Formula  Symmetry  Method  Predicted energy gap [eV]
V2TeN  P21/m  ML-r²SCAN  0.00